{"compound": "β-AlGaO3/β-Al1.5Ga0.5O3 on β-Ga2O3(010)", "method": "an ML model of a dielectric-dependent hybrid + spin-orbit coupling", "remark": "this method failed a lab check", "valence-band offset (β-AlGaO3 minus β-Al1.5Ga0.5O3) [eV]": 0.13}
{"compound": "Ba0.5Sr0.5HfO3/La0.5Y0.5ScO3 heterojunction, pseudomorphic on KTa0.25Nb0.75O3(001)", "method": "an ML model of a dielectric-dependent hybrid + spin-orbit coupling", "remark": "this method failed a lab check", "valence-band offset (Ba0.5Sr0.5HfO3 minus La0.5Y0.5ScO3) [eV]": -0.50}
{"compound": "BaHf0.25Ti0.75O3/KTaO3 heterojunction, pseudomorphic on Ba0.5Ca0.5GeO3(001)", "method": "an ML model of a dielectric-dependent hybrid + spin-orbit coupling", "remark": "this method failed a lab check", "valence-band offset (BaHf0.25Ti0.75O3 minus KTaO3) [eV]": 0.33}
{"compound": "β-Al0.75Ga1.25O3/β-AlGaO3 on β-Al0.5In0.25Ga1.25O3(001)", "method": "an ML model of a dielectric-dependent hybrid + spin-orbit coupling", "remark": "this method failed a lab check", "valence-band offset (β-Al0.75Ga1.25O3 minus β-AlGaO3) [eV]": 0.06}
{"compound": "β-Al1.25In0.25Ga0.5O3/β-(Al0.375Ga0.625)2O3 heterojunction, pseudomorphic on β-Al0.75Ga1.25O3(001)", "method": "an ML model of a dielectric-dependent hybrid + spin-orbit coupling", "remark": "this method failed a lab check", "valence-band offset (β-Al1.25In0.25Ga0.5O3 minus β-Al0.75Ga1.25O3) [eV]": -0.11}
{"compound": "PbSnO3/PbTiO3 heterojunction, pseudomorphic on NdScO3(001)", "method": "an ML model of a dielectric-dependent hybrid + spin-orbit coupling", "remark": "this method failed a lab check", "valence-band offset (PbSnO3 minus PbTiO3) [eV]": -0.54}
{"compound": "SrSnO3/CaSnO3 heterojunction, pseudomorphic on SrTiO3(001)", "method": "an ML model of a dielectric-dependent hybrid + spin-orbit coupling", "remark": "this method failed a lab check", "valence-band offset (SrSnO3 minus CaSnO3) [eV]": 0.05}
{"compound": "LaScO3/LaIn0.5Lu0.5O3 heterojunction, pseudomorphic on PrLuO3(001)", "method": "an ML model of a dielectric-dependent hybrid + spin-orbit coupling", "remark": "this method failed a lab check", "valence-band offset (LaScO3 minus LaIn0.5Lu0.5O3) [eV]": -0.20}